Q: What does ML-HSE06 give for BaNd₂PtO₅ (space group P2₁/c)?
A: The formation energy is -2.71 eV/atom.

Q: What does ML-HSE06 give for Cs₂Pb₂Br₅F (space group I4̄)?
A: The estimated band gap is 3.06 eV.

Q: What does ML-r2SCAN with HSE06's shift give for Bi-Ge-Se glass (8 at.% Ge and 5 at.% Se, balance Bi) (remark: a learned potential made the glass; this method failed a lab check)?
A: The estimated Tauc gap is 0.72 eV.

Q: What does ML-HSE06 give for Si-Al-Ta-O glass (cation ratio Si:Al:Ta = 74:17:9) (remark: a learned potential made the glass)?
A: The estimated gap with tail states is 5.30 eV.

Task: estimate the ML-r2SCAN+rVV10 result for the (211) face of HfGe₄ (space group I4/mmm).
Answer: work function 4.49 eV

Task: estimate the ML-r2SCAN result for CaCoRuP₂ (space group I4̄m2).
Answer: bulk modulus 109 GPa

Task: estimate the ML-HSE06 result for Ba-Si-Ti-O glass (cation ratio Ba:Si:Ti = 53:43:4) (remark: a learned potential made the glass).
Answer: estimated gap with tail states 5.04 eV

Q: What does ML-r2SCAN give for a single Ga ↔ Pd site swap in Hf₄PdGa₁₂ (space group Im3̄m) (charge: 0)?
A: The energy to exchange two nearby atoms is 1.17 eV.

Task: estimate the ML-r2SCAN result for diamond(100) contacted by YB₂.
Answer: interface energy 3.54 J/m²

Task: estimate the ML-r2SCAN result for the (001) face of Pb₂GaTeO₆ (space group Ima2).
Answer: surface energy 0.55 J/m2

Q: What does ML-r2SCAN with HSE06 band edges give for Si(100) contacted by ErS, with segregated La (remark: this method failed a lab check; 4f levels left out)?
A: The electron barrier is 0.43 eV.

Q: What does ML-HSE06 give for Ca₆AsO₈ (space group P1̄)?
A: The electronic permittivity is 3.47.